Estimates only: a machine-learned model predicted what each named method would give, and no value below is a calculation or measurement. Some random noise has been added.

System: Cu<sub>3</sub>Au(111) deposited over B at a coverage of 0.17 ML on VB(101) (remark: not checked against measurements); functional: ML-estimated r2SCAN meta-GGA; work of adhesion (energy per area to part the interface into relaxed surfaces, leaving the impurity where the energy is lower): 3.05 J m⁻².
Result for a nearest-neighbor N$_{\mathrm{i}}$–S$_{\mathrm{Se}}$ pair in 2H-tungsten diselenide, ML-estimated HSE06 hybrid DFT level, binding energy (positive = bound) for neutral pair from neutral constituents: 0.7 eV.
This section concerns the NiGe/SiGe(110) interface with P substituting for Si (remark: an idealized interface), whose interfacial segregation energy in ML-estimated r2SCAN meta-GGA is -1.1 eV.
Based on ML-estimated r2SCAN meta-GGA, the relaxed interfacial work of separation for the Ir(111)/SrO(110) junction incorporating a sheet density of 7.1e14 B atoms per cm² (remark: not checked against measurements) is estimated at about 3.26 J m⁻².
ML-estimated HSE06 hybrid DFT binding energy (positive if they attract) (between neutral defects) for Be on Si's site next to H on N's site in beta-Si3N4 (P63/m): 3.97 eV.
The ML-estimated r2SCAN+rVV10 data give the relaxed separation work (lower of the values for leaving the impurity on the film or on the substrate) for Au(111) in contact with LiTaO<sub>3</sub>(10-10) across an interface containing 0.45 ML of Mg (remark: this method failed a lab check: a work of adhesion's change between two substrates) as 1.58 J m⁻².
As for the Pd(001)/SrMoO<sub>3</sub>(110) boundary decorated with an amount of P equivalent to 3/4 ML (remark: not checked against measurements), the interfacial work of separation (both surfaces relaxed, impurity retained by the one that binds it more strongly) with ML-estimated r2SCAN meta-GGA comes out at about 1.19 J m⁻².
For a system consisting of Co(0001) in contact with quartz-type SiO<sub>2</sub>(0001) across an interface containing 3.2 atoms of F per square nanometre (remark: not checked against measurements), the ML-estimated r2SCAN meta-GGA relaxed work of adhesion is 0.13 J m⁻².
